Formula & Symmetry & Functional & Imaginary part of the interband dielectric function at 5 eV \\
\hline
La5PdAu2 & Pbam, orthorhombic & ML-r2SCAN & 6.6 \\
Mg4Al2Co3Ir3 & R3m, rhombohedral & ML-r2SCAN & 6.4 \\
CsGaC9Te2 & C2/m & ML-r²SCAN+rVV10 & 3.7 \\
Ta2InCu6Bi4O5 & I4/mmm, tetragonal & ML-r²SCAN+rVV10 & 7.1 \\